Compound  Space group  Case  Theory  Remark  Result
La₅Pd  C2/m  (001) surface  ML-DFT-r2SCAN  -  surface energy 0.71 J/m²
ThBPO3N2  P3m1  neutral O vacancy, O-rich  ML-DFT-r2SCAN  -  formation energy 5.08 eV
AgY₄Zn₅  P1̄  -  ML-DFT-r2SCAN  -  bulk modulus 69 GPa
CaYAuTe2Se  C2/c  -  ML-DFT-HSE06  -  estimated band gap 1.30 eV
amorphous Zn45W28Ge17Si10 oxide  -  -  ML-r²SCAN with HSE06's shift  a learned potential made the glass; this method failed a lab check  estimated Tauc gap 4.30 eV
La₂Mo₂PSi  P6̄m2  -  ML-DFT-r2SCAN  -  plasma frequency 2.91 eV
Fe  Fm3̄m  dilute P solute  ML-DFT-r2SCAN  -  heat of solution from its element -0.53 eV
NNaS₂₅Ta₄Ti₉  P1  -  ML-DFT-r2SCAN  -  shear modulus 17.7 GPa